Estimated by a model fitted to DFT

I41/a SrMoO4(001)/Pna21 CdP2(110) by ML-predicted r2SCAN+rVV10 -> ideal work of separation (W_sep) 0.61 J m-2
Pnma LaYO3(001)/Fd-3m MgRh2O4(110) by ML-predicted r2SCAN+rVV10 -> ideal work of separation (W_sep) 2.86 J m-2
I4/mmm Ba2PbO4(001) on P42/nmc ZrO2(100) by ML-predicted r2SCAN+rVV10 -> ideal work of separation (W_sep) 1.35 J m-2
Imm2 Cu2SnTe3(010) on Fd-3m Si(110) by ML-predicted r2SCAN+rVV10 (remark: this method failed a lab check: work of separation) -> ideal work of separation (W_sep) 1.29 J m-2